CuGaMoO5 [C2/m, #12], missing oxygen atom (v_O)
functional: ML-hybrid DFT (HSE06)
remark: further charges may be stable
transition level above valence band (+1/0): 1.22 eV

SnVO4 [P2/c, #13], antisite vanadium on the tin sublattice
functional: ML-r2SCAN with HSE06 band edges
remark: further charges may be stable
transition level above valence band (+1/0): 1.27 eV

PdGeO4 [C2/m, #12], platinum substituting for germanium (Pt_Ge)
functional: ML-r2SCAN+rVV10 with HSE06 band edges
remark: further charges may be stable
transition level above valence band (+1/0): 0.59 eV

FeAs2 [Pnnm], Fe vacancy
functional: ML-r2SCAN with HSE06 band edges
remark: further charges may be stable
transition level above valence band (+1/0): 0.57 eV

InSb [P63mc, #186], titanium substituting for indium (Ti_In)
functional: ML-DD-RSH-CAM
remark: further charges may be stable
transition level above valence band (+1/0): 0.01 eV

Zn3Mo2O9 [P21/m, #11], chromium substituting for zinc (Cr_Zn)
functional: ML-r2SCAN with HSE06 band edges
remark: further charges may be stable
transition level above valence band (+1/0): 3.51 eV

Ba4Ti3O10 [Fmm2, #42], rhodium substituting for titanium (Rh_Ti)
functional: ML-DD-RSH-CAM
remark: further charges may be stable
transition level above valence band (+1/0): 1.45 eV

CdP2 [I4122, #98], carbon substituting for phosphorus (C_P)
functional: ML-r2SCAN with HSE06 band edges
remark: further charges may be stable
transition level above valence band (+1/0): 0.30 eV

La3ZnCu3Se7 [C2/m], interstitial Cu
functional: ML-hybrid DFT (HSE06)
remark: further charges may be stable
transition level above valence band (+1/0): 1.69 eV

Sc2WO6 [P42/mnm, #136], interstitial hydrogen (H_i)
functional: ML-r2SCAN with HSE06 band edges
remark: further charges may be stable
transition level above valence band (+1/0): 3.27 eV

Mg3ZnO4 [P4/mmm], Cu on Zn's site
functional: ML-hybrid DFT (HSE06)
remark: further charges may be stable
transition level above valence band (+1/0): 0.80 eV

K3BAs2 [C2/c, #15], interstitial hydrogen (H_i)
functional: ML-DD-RSH-CAM
remark: further charges may be stable
transition level above valence band (+1/0): 1.07 eV

Li2CaUSe4 [Pm, #6], native uranium interstitial (U_i)
functional: ML-r2SCAN+rVV10 with HSE06 band edges
remark: further charges may be stable
transition level above valence band (+1/0): 1.68 eV

ordered In0.25Al0.75N [Cm, #8], europium substituting for indium (Eu_In)
functional: ML-hybrid DFT (HSE06)
remark: further charges may be stable
transition level above valence band (+1/0): 0.42 eV

Mg2HgZnS4 [I-42m], La on Hg's site
functional: ML-hybrid DFT (HSE06)
remark: further charges may be stable
transition level above valence band (+1/0): 2.78 eV

CuInSi2P4 [I-4, #82], carbon substituting for phosphorus (C_P)
functional: ML-r2SCAN+rVV10 with HSE06 band edges
remark: further charges may be stable
transition level above valence band (+1/0): 0.01 eV